Estimated by a model fitted to DFT

| formula | case | theory | remark | result |
|---|---|---|---|---|
| wurtzite GaN | Cd on Ga's site next to interstitial Ni | surrogate HSE06 | - | binding energy (positive if they attract) (between neutral defects) 2.26 eV |
| 4H-SiC | complex of F on the C sublattice and Pd on the Si sublattice at nearest-neighbour separation | ML-HSE06 | - | charge-conserving binding energy for F_C(+3) + Pd_Si(-1) → F_C–Pd_Si(+2) 2.75 eV |
| quartz-type GeO2 | Cr(i), q = 0 | ML-r2SCAN | - | diffusion barrier 1.12 eV |
| α-Al2O3 | Hf_Al substitutional defect immediately neighbouring substitutional Ca on the Al site | ML-HSE06 | shallow levels aren't counted | transition level above valence band (+1/0) 0.67 eV |